{"formula": "Mn3AlSnPd8Pt3", "sg": "P-4", "xc": "ML-r2SCAN", "plasma energy [eV]": 3.6}